Estimates for ideal, clean interfaces

formula  method  remark  result
Pnma IrGe(001) on I222 Ag2BaSnS4(010)  ML-r2SCAN+rVV10  this method failed a lab check: work of separation  work of interfacial separation 1.04 J m-2
film of Mo3B2(100) on CsAu(110)  ML-r2SCAN+rVV10  this method failed a lab check: work of separation  work of interfacial separation 1.45 J m-2
film of PtGe2(101) on YH2(111)  ML-r2SCAN+rVV10  -  work of interfacial separation 2.06 J m-2
film of Mo2B(001) on Nb2AlC(0001)  ML-r2SCAN+rVV10  -  work of interfacial separation 5.29 J m-2
film of BaO(100) on LaCuOSe(102)  ML-r2SCAN+rVV10  -  work of interfacial separation 1.03 J m-2
film of Co2FeAl(100) on Bi2TeO5(100)  ML-r2SCAN+rVV10  this method failed a lab check: work of separation  work of interfacial separation 1.48 J m-2
film of Y2BiO2(101) on Co2FeAl(110)  ML-r2SCAN+rVV10  -  work of interfacial separation 1.63 J m-2
film of KZnF3(110) on Li3NbO4(110)  ML-r2SCAN+rVV10  -  work of interfacial separation 0.68 J m-2
film of In(110) on Ga(001)  ML-r2SCAN+rVV10  -  work of interfacial separation 1.01 J m-2
film of V3Sb(110) on Li(110)  ML-r2SCAN+rVV10  -  work of interfacial separation 2.14 J m-2
film of Ni3P(110) on Ta(110)  ML-r2SCAN+rVV10  -  work of interfacial separation 4.23 J m-2
film of HgPo(100) on Ni3Si(100)  ML-r2SCAN+rVV10  -  work of interfacial separation 2.74 J m-2
film of Cu(100) on HfH2(101)  ML-r2SCAN+rVV10  -  work of interfacial separation 2.59 J m-2
film of Pt5Se4(001) on NdTe(100)  ML-r2SCAN+rVV10  -  work of interfacial separation 1.58 J m-2
film of NbAs(001) on YNi2(100)  ML-r2SCAN+rVV10  -  work of interfacial separation 3.78 J m-2
film of SnTe(111) on YOF(0001)  ML-r2SCAN+rVV10  -  work of interfacial separation 0.21 J m-2
film of LaPd3(110) on rhombohedral CuAlO2(01-12)  ML-r2SCAN+rVV10  this method failed a lab check: work of separation  work of interfacial separation 1.67 J m-2
film of YSe(100) on MnTe(10-10)  ML-r2SCAN+rVV10  this method failed a lab check: work of separation  work of interfacial separation 0.71 J m-2
film of Cu(110) on Ta2C(01-11)  ML-r2SCAN+rVV10  -  work of interfacial separation 3.28 J m-2
Fm-3m LuN(100) on P21/c LaVO4(010)  ML-r2SCAN+rVV10  -  work of interfacial separation 1.14 J m-2
film of ZrW2(110) on Pd4Se(100)  ML-r2SCAN+rVV10  -  work of interfacial separation 5.25 J m-2
film of Ag2BaSnS4(010) on Ge2As2Te5(0001)  ML-r2SCAN+rVV10  -  work of interfacial separation 0.29 J m-2
film of LaPd3(111) on SrZnO2(001)  ML-r2SCAN+rVV10  this method failed a lab check: work of separation  work of interfacial separation 1.53 J m-2
film of PrCd(100) on Si(100)  ML-r2SCAN+rVV10  this method failed a lab check: work of separation  work of interfacial separation 3.66 J m-2
film of NbC(100) on tetragonal YSi2(001)  ML-r2SCAN+rVV10  -  work of interfacial separation 1.34 J m-2
film of Pt2Si(100) on NaF(100)  ML-r2SCAN+rVV10  this method failed a lab check: work of separation  work of interfacial separation 0.41 J m-2
Cd(0001) on CaCO3(10−14) (calcite structure)  ML-r2SCAN+rVV10  this method failed a lab check: a work of adhesion's change between two substrates  work of separation (WoS) 0.39 J m-2
film of Sr3As4(010) on monoclinic Ga2O3(100)  ML-r2SCAN+rVV10  -  work of interfacial separation 0.63 J m-2
film of Cr3C(001) on trigonal SiO2(01-11)  ML-r2SCAN+rVV10  this method failed a lab check: work of separation  work of interfacial separation 2.62 J m-2
film of ThN(100) on Lu2Si2O7(110)  ML-r2SCAN+rVV10  this method failed a lab check: work of separation  work of interfacial separation 1.28 J m-2
film of TiSi(001) on CoSi2(110)  ML-r2SCAN+rVV10  -  work of interfacial separation 2.8 J m-2
film of SiO2(001) (I-42d) on ZnWO4(010)  ML-r2SCAN+rVV10  -  work of interfacial separation 1.8 J m-2